Estimated by a model fitted to DFT

monoclinic HfO2, nearest-neighbor Sr_Hf–Se_O pair
functional: ML-predicted hybrid DFT (HSE06)
E_b (isolated defects minus complex) for E_F = E_v + E_g/2: 0.48 eV

beta-Ga2O3 [C2/m, monoclinic], nearest-neighbor Na_Ga–Li_Ga pair
functional: ML-estimated hybrid DFT (HSE06)
remark: shallow levels aren't counted
(2−/−) double acceptor level below the conduction band: 2.02 eV

4H-SiC, nearest-neighbor F_i–S_Si pair
functional: ML-hybrid DFT (HSE06)
remark: shallow levels aren't counted
(−/0) acceptor level above the valence band: 2.63 eV

wurtzite GaN [P63mc], vacancy of N next to interstitial Cr
functional: ML-estimated hybrid DFT (HSE06)
remark: shallow levels aren't counted
(+/2+) double donor level above the valence band: 1.64 eV

C [Fd-3m], interstitial Cr next to interstitial Li
functional: estimated hybrid DFT (HSE06)
remark: shallow levels aren't counted
(−/0) acceptor level above the valence band: 4.89 eV

zinc-blende ZnSe, nearest-neighbor Hf_Zn–F_Se pair
functional: ML-predicted hybrid DFT (HSE06)
remark: shallow levels aren't counted
(−/+) transition level below the conduction band: 0.17 eV

2H-WS2 [P63/mmc], As on S's site next to Zn on W's site
functional: ML-estimated hybrid DFT (HSE06)
remark: shallow levels aren't counted
(3−/2−) triple acceptor level below the conduction band: 0.2 eV

alpha-Al2O3, nearest-neighbor Mg_Al–Be_Al pair
functional: ML-hybrid DFT (HSE06)
E_b (isolated defects minus complex) for Be_Al⁺ + Mg_Al⁻ -> (Be_Al–Mg_Al)⁰: 0.75 eV

2H-AlN, nearest-neighbor Be_i–Mg_Al pair
functional: surrogate hybrid DFT (HSE06)
E_b (isolated defects minus complex) for Mg_Al⁻ + Be_i⁰ -> (Mg_Al–Be_i)⁻: 0.24 eV

diamond cubic Si, nearest-neighbor Li_i–Fe_i pair
functional: ML-hybrid DFT (HSE06)
E_b (isolated defects minus complex) for Fe_i⁰ + Li_i⁺ -> (Fe_i–Li_i)⁺: 0.17 eV

monoclinic ZrO2, migration of the Lu_Zr–V_Zr pair, -5 charge state
functional: ML-predicted DFT (r2SCAN)
migration barrier: 2.65 eV

alpha-quartz SiO2 [P3221], Be on Si's site next to C on Si's site
functional: ML-hybrid DFT (HSE06)
E_b (isolated defects minus complex) for Be_Si⁰ + C_Si⁰ -> (Be_Si–C_Si)⁰: 1.17 eV

bixbyite In2O3 [Ia-3], Re on In's site next to a vacancy of In
functional: ML-predicted hybrid DFT (HSE06)
E_b (isolated defects minus complex) for Re_In²⁺ + V_In⁻ -> (Re_In–V_In)⁺: 3.53 eV

tetragonal GeO2, nearest-neighbor Li_i–Sb_Ge pair
functional: estimated hybrid DFT (HSE06)
remark: shallow levels aren't counted
(0/2+) transition level above the valence band: 3.65 eV